## Ce3ThAu4C4 (space group Amm2)
ML-r²SCAN, quasi-harmonic to first order results
r²SCAN orientation-averaged coefficient of linear thermal expansion at room temperature: 10.2 ppm/K

## tellurium (space group P3121), substitutional bromine dopant (Br_Te)
ML-HSE06 hybrid DFT results
remark: further charges may be stable
transition level ε(+/0) measured from the VBM: 0.51 eV

## amorphous SiO2/HfO2 with an oxide layer of 75% Pr and 25% Y
ML-r2SCAN meta-GGA results
remark: a learned potential made the glass; this method failed a lab check; the HfO2 is largely crystalline
Vth shift: -0.572 V

## Pr3Zr3SiN3O8 (space group P21/c), (101) surface, from the bulk band edges
ML-r2SCAN meta-GGA results
remark: 4f levels left out
ionisation energy: 4.92 eV

## Na–Zn–Ga–O glass (25.9 at.% Na, 17.8 at.% Zn, 10.2 at.% Ga and 46.1 at.% O)
ML-r²SCAN+rVV10 results
remark: a learned potential made the glass
elastic modulus: 59 GPa

## TiCr4Bi3S (space group C2/m)
ML-GGA-PBEsol results
shear modulus μ: 37.7 GPa

## Li2Pb(SeO3)2 (space group R-3m)
ML-HSE06 hybrid DFT results
estimated band gap: 4.66 eV

## rhombohedral Sb(0001)/rhombohedral Cr2O3(0001) interface
ML-r²SCAN+rVV10 results
remark: this method failed a lab check
interface separation energy: 0.60 J m⁻²

## Sr3PdGa3 (space group C2/m), (20-1) facet
ML-r2SCAN meta-GGA results
specific surface energy: 0.48 J m⁻²

## Mg3AlAs3 (space group P-1), paired Al-on-Mg and Mg-on-Al antisites, charge: 0
ML-r²SCAN+rVV10 results
antisite pair formation energy (nearby sites): 0.83 eV

## NaSc5Hf2(TaO4)8 (space group I-42m), neutral vacancy on the oxygen sublattice (V_O), O-rich regime
ML-r2SCAN meta-GGA results
energy of formation: 5.59 eV

## Al alloyed with O (T = 550 K)
ML-r2SCAN meta-GGA results
ΔG_seg (bulk → GB): -0.33 eV

## SrGe7S8 (space group R3m), lithium at an interstitial site (Li_i)
an ML model of the study of a defect (r²SCAN+rVV10, against HSE06's band edges) results
remark: further charges may be stable
E_f(defect) at EF = (EV + EC)/2 for the most favorable chemical potentials: 1.06 eV

## Ag4Ga3Si3O12Br (space group P-43n)
ML-HSE06 hybrid DFT results
ion-clamped dielectric constant: 2.80

## InCuLaSe2S (space group Cmcm), vacancy on the selenium sublattice (V_Se)
ML-HSE06 hybrid DFT results
remark: further charges may be stable
transition level ε(+/0) measured from the VBM: 0.82 eV

## amorphous Mg35Si32Y33 oxide
an ML model of a learned potential results
mass density (ρ): 3.72 g/cc

## NH4CsI2 (space group I41/amd), Te on I's site
ML-r²SCAN with HSE06 band edges results
remark: further charges may be stable
transition level ε(+/0) measured from the VBM: 1.45 eV

## tetragonal AgGaS2(101)/orthorhombic SrBi2Ta2O9(100) interface
ML-r²SCAN+rVV10 results
remark: this method failed a lab check
interface separation energy: 0.91 J m⁻²

## K2NaF3 (space group P-3m1)
ML-r²SCAN+rVV10 results
formation energy from the elements: -2.96 eV atom⁻¹

## HoGaO3 (space group Ia-3), (100) surface
ML-r2SCAN meta-GGA results
specific surface energy: 1.37 J m⁻²

## Y3ScGa12As4N12 (space group P-1)
ML-HSEsol results
estimated band gap: 1.70 eV

## PbGeSe glass (atomic ratio Pb:Ge:Se = 6:14:80)
ML-r²SCAN with HSE06's shift results
remark: a learned potential made the glass; this method failed a lab check
estimated Eg (Tauc): 1.48 eV

## crystalline AlHf on a-Al2O3, interfacial oxygen 4.5 nm⁻²
ML-r2SCAN meta-GGA results
remark: a learned potential made the glass; this method failed a lab check
gate electrode EWF: 3.51 eV

## Ga0.375Al0.625As/Al0.5625Ga0.4375As0.4375Sb0.5625 heterojunction, pseudomorphic on GaAs(001)
ML-HSE06 + SOC results
remark: this method failed a lab check
barrier height for holes going from Al0.625Ga0.375As to Al0.5625Ga0.4375As0.4375Sb0.5625: -0.86 eV

## Sr–Ga–In–O glass (32 at.% Sr, 8.4 at.% Ga, 6 at.% In and 53.6 at.% O)
ML-r²SCAN+rVV10 results
remark: a learned potential made the glass
elastic modulus: 62 GPa

## ordered Mg0.75Cd0.25Ge5 (space group P21/c)
ML-r2SCAN meta-GGA results
ħω_p: 1.76 eV

## YAl2HIrO8 (space group R3)
ML-HSE06 hybrid DFT results
estimated band gap: 1.38 eV

## KRb3Mg2Sn2 (space group Pm)
ML-HSE06 hybrid DFT results
estimated band gap: 0.41 eV

## Mo(110) on SnO2-ended BaSnO3(001) (cubic perovskite structure)
ML-r²SCAN+rVV10 with HSE06 band edges results
barrier height ΦBn: -0.57 eV

## glassy AlTa (atomic ratio Al:Ta = 59:41, ρ = 2.867 g/cm³)
ML-r²SCAN+rVV10 results
remark: a learned potential made the glass
formation energy E_f: 0.20 eV atom⁻¹

## V2Si (space group Pnma), paired V-on-Si and Si-on-V antisites, charge: 0
ML-r2SCAN meta-GGA results
antisite pair formation energy (nearby sites): 2.94 eV

## Fm-3m Na2O(110) on R-3m NaTlO2(10-14)
ML-r²SCAN+rVV10 results
remark: this method failed a lab check
interface separation energy: 0.89 J m⁻²